According to ML-r2SCAN meta-GGA, Sc6IrGe2 [P-62m] has a highest plasma frequency ωp in any direction of 2.7 eV.